According to ML-r2SCAN+rVV10, Ge4AsTeSe2 [No. 10] has a bulk modulus K of 61 GPa. At the ML-DFT-r2SCAN level, rubidium potassium indium fluoride (Rb2KInF6) [No. 225] shows an effective mass of a hole (m*_h) of 6 mₑ. At the ML-DFT-PBEsol level, intermetallic Ba6Mg23Sc10Rh8 [No. 99] shows an electrical resistivity at 300 K of 51 uOhm cm. At the ML-r2SCAN+rVV10 level, C8H24AuGeCu2 [P-1] shows an effective mass of a hole (m*_h) of 6 mₑ.